Crystal & Space group & System & Method & Surface energy γ [J/m2] \\
\hline
C13H6S12 & No. 2 & (02-1) face & ML-DFT (r2SCAN) & 0.07 \\
NbNiRhGa & P63/mcm & (10-12) surface & ML-DFT (r2SCAN) & 2.00 \\